These calculated values have been blurred a little, so none is exact.

For the binding energy of the complex for Ga_{Si} (q = -1) + Mg_{Si} (q = -1) -> (Ga_{Si}–Mg_{Si}) (q = -2) (energy cost of separating the pair) of a defect pair of substitutional Ga on the Si site and substitutional Mg on the Si site in α-quartz SiO2 (P3221), approximate PBE0 yields 0.1 eV.
System: Mg on Ga's site next to interstitial H in zinc-blende GaAs (F-43m); functional: approximate HSE06; binding energy of the complex for EF at the VBM (energy cost of separating the pair): about 0.83 eV.
The approximate PBE0 value of the binding energy of the complex for Zn_{Al} (q = -1) + H_{i} (q = -1) -> (Zn_{Al}–H_{i}) (q = -2) (energy cost of separating the pair) for a defect pair of substitutional Zn on the Al site and a H interstitial in alpha-Al2O3 is about -0.60 eV.
According to approximate r2SCAN, the binding energy of the complex for Va_{Si} (q = 0) + H_{i} (q = +1) -> (Va_{Si}–H_{i}) (q = +1) (energy cost of separating the pair) for a defect pair of a vacant Si site and a H interstitial in zinc-blende SiGe (F-43m, modeled as an ordered alloy) equals about 1.65 eV.
As for a defect pair of substitutional As on the Si site and substitutional vanadium on the Si site in 4H-SiC (P63mc), the binding energy of the complex for As_{Si} (q = +1) + vanadium_{Si} (q = +1) -> (As_{Si}–vanadium_{Si}) (q = +2) (energy cost of separating the pair) with approximate r2SCAN comes out at about -0.34 eV.
The binding energy of the complex for Al_{In} (q = 0) + Mg_{In} (q = 0) -> (Al_{In}–Mg_{In}) (q = 0) (energy cost of separating the pair) for a defect pair of substitutional Al on the In site and substitutional Mg on the In site in bixbyite In2O3, according to approximate HSE06, is about 0.45 eV.
Based on approximate r2SCAN, the binding energy of the complex for B_{Ga} (q = 0) + F_{N} (q = +2) -> (B_{Ga}–F_{N}) (q = +2) (energy cost of separating the pair) for a defect pair of substitutional B on the Ga site and substitutional F on the N site in wurtzite GaN (P63mc) is estimated at about 1.44 eV.
The short answer is that the approximate PBE0 binding energy of the complex for Ba_{Hf} (q = -2) + Nb_{Hf} (q = -1) -> (Ba_{Hf}–Nb_{Hf}) (q = -3) (energy cost of separating the pair) for Ba on Hf's site next to Nb on Hf's site in monoclinic HfO2 (P21/c) is about -0.29 eV.
